Predictions of a model fitted to DFT for possibly hypothetical materials (not calculations):

With ML-r2SCAN+rVV10, we obtain for bilayer TaV$_{2}$S$_{2}$ (remark: this method failed a lab check) a work of adhesion of 0.44 J m⁻².